chromium monotelluride(10-10) surface (P63/mmc, #194)
functional: ML-r²SCAN+rVV10
work function φ: 4.71 eV

Ti3InN(1 3 0) surface (Cmcm, #63)
functional: ML-r²SCAN
work function φ: 3.97 eV

Hf4InTi(1 0 1) surface (P4/mcc, #124)
functional: ML-r²SCAN
work function φ: 3.77 eV

Sr3Ge2Sn2 (P212121), (011) surface
functional: ML-r²SCAN+rVV10
work function φ: 3.08 eV

CaLa3Ir (C2), (601) surface
functional: ML-r²SCAN
work function φ: 2.71 eV

Pt7Al2(0001) surface (P-31m, #162)
functional: ML-r²SCAN
work function φ: 5.27 eV

Hf5Sn3Si(11-22) surface (P63/mcm, #193)
functional: ML-r²SCAN+rVV10
work function φ: 4.10 eV

SrCaNi2As2 (P-3m1), (11-20) surface
functional: ML-r²SCAN
work function φ: 3.60 eV